Estimated by a model fitted to DFT

Task: estimate the surrogate r2SCAN+rVV10 result for Im-3m Fe(100) on P4/mbm Nb3B2(100).
Answer: work per unit area to separate the interface into two free surfaces 4.86 J/m²

Q: What does surrogate r2SCAN+rVV10 give for Ga(111)/ErMg(110)?
A: The work per unit area to separate the interface into two free surfaces is 2.43 J/m².